Surrogate-model predictions

formula; symmetry; case; method; remark; result
diamond cubic Si; Fd-3m; Ni_Si-Mn_i pair; ML-estimated HSE06; shallow levels aren't counted; (+1/0) level measured from the valence band maximum 0.69 eV
SiC; P63mc; N_C–V_C pair in charge state +3, 4H; surrogate HSE06; -; rate-limiting migration barrier 4.25 eV
orthorhombic Si2N2O; -; one In atom in place of a host Si atom next to S at a site normally held by O; surrogate HSE06; shallow levels aren't counted; transition level above valence band (+1/0) 1.34 eV
α-Al2O3; R-3c; Sc at a site normally held by Al and Li at a site normally held by Al on neighbouring sites; surrogate HSE06; -; binding energy when E_F lies at the valence band's top 0.06 eV
HfO2; Pca21; Ag-on-Hf substitution in the first coordination shell of the Sn_Hf substitutional defect; surrogate HSE06; shallow levels aren't counted; -1/-2 level, VBM-referenced 1.68 eV
hexagonal GaN; -; nearest-neighbour pair of Hf substituting for Ga and the V_N defect; ML-predicted HSE06; -; binding energy for Hf_Ga(+1) + v_N(+1) → Hf_Ga–v_N(+2) -0.57 eV
monoclinic Ga2O3; -; Be_Ga-Te_O pair; ML-HSE06; shallow levels aren't counted; location of ε(+3/+1) above the valence band edge 1.41 eV
α-quartz SiO2; -; C_O-Sr_Si complex; ML-estimated HSE06; -; complex binding energy for total charge -3 -1.29 eV
monoclinic ZrO2; -; complex of substitutional Al on the Zr sublattice and Se substituting for O; ML-estimated HSE06; -; fixed-charge binding energy for Al_Zr(+1) + Se_O(+4) → Al_Zr–Se_O(+5) 2.74 eV
2H-WSe2; -; vacancy on the Se site beside substitutional Sn on the W sublattice; estimated HSE06; -; binding energy (Fermi level at the valence band's top) 0.63 eV